Within ML-DFT (r2SCAN), cubic Gd4FeCd [F-43m] is found to have an incompressibility of 48.4 GPa.
tetragonal CdGa2SiP4 [P-42m] was studied in ML-HSE06+D3, where its estimated band gap Eg equals 1.75 eV.
Within ML-DFT (r2SCAN), CsYO2 [R-3m] is found to have a valence-band hole effective mass of 2.05 m₀.
The (100) surface of CaCd2Se3 [Cmc21] was studied in ML-r²SCAN+rVV10, where its ionization energy equals 6.25 eV.